Machine-learning estimates for possibly hypothetical materials (not calculations)

compound	method	remark	result
GaN channel with an a-Tb₀.₈Zr₀.₂O₁.₆ dielectric	ML-r2SCAN with hybrid band edges	a learned potential made the glass; this method failed a lab check; 4f levels left out	conduction band step from GaN to Tb₀.₈Zr₀.₂O₁.₆ 1.42 eV
GaAs channel with an a-Ti₀.₇La₀.₃O₁.₈₅ dielectric	ML-r2SCAN with hybrid band edges	a learned potential made the glass; this method failed a lab check	conduction band step from GaAs to Ti₀.₇La₀.₃O₁.₈₅ 1.08 eV
GaN channel with an a-Be₀.₉Mg₀.₁O dielectric	ML-r2SCAN with hybrid band edges	a learned potential made the glass; this method failed a lab check	conduction band step from GaN to Be₀.₉Mg₀.₁O₁ 2.89 eV
GaN channel with an a-In₂Sn₂O₇ dielectric	ML-r2SCAN with hybrid band edges	a learned potential made the glass; this method failed a lab check	conduction band step from GaN to In₂Sn₂O₇ -1.35 eV
Si channel with an a-B₀.₇La₀.₃O₁.₀₉N₀.₂₇ dielectric	ML-r2SCAN with hybrid band edges	a learned potential made the glass; this method failed a lab check	conduction band step from Si to B₀.₇La₀.₃O₁.₀₉N₀.₂₇ 2.38 eV
InAlAs₂ channel with an a-Ta₀.₉Hf₀.₁O₂.₄₅ dielectric	ML-r2SCAN with hybrid band edges	a learned potential made the glass; this method failed a lab check	conduction band step from InAlAs₂ to Ta₀.₉Hf₀.₁O₂.₄₅ 0.98 eV
amorphous Ta0.7Y0.3O2.2 on Si	ML-r2SCAN with hybrid band edges	a learned potential made the glass; this method failed a lab check	conduction band step from Si to Ta₀.₇Y₀.₃O₂.₂ 0.90 eV
InAs channel with an a-Ti₀.₇Si₀.₃O₂ dielectric	ML-r2SCAN with hybrid band edges	a learned potential made the glass; this method failed a lab check	conduction band step from InAs to Ti₀.₇Si₀.₃O₂ 2.48 eV
amorphous ZnO on InGaSb2	ML-r2SCAN with hybrid band edges	a learned potential made the glass; this method failed a lab check	conduction band step from InGaSb₂ to ZnO 0.43 eV
amorphous Al0.8Ga0.2O1.5 on Si	ML-r2SCAN with hybrid band edges	a learned potential made the glass; this method failed a lab check	conduction band step from Si to Al₀.₈Ga₀.₂O₁.₅ 0.93 eV
amorphous P2O5 on SiGe	ML-r2SCAN with hybrid band edges	a learned potential made the glass; this method failed a lab check	conduction band step from SiGe to P₂O₅ 4.05 eV
monolayer MoTe₂ channel with an a-P₀.₆Zr₀.₄O₂.₃ dielectric	ML-r2SCAN with hybrid band edges	a learned potential made the glass; this method failed a lab check	conduction band step from MoTe₂ to P₀.₆Zr₀.₄O₂.₃ 1.58 eV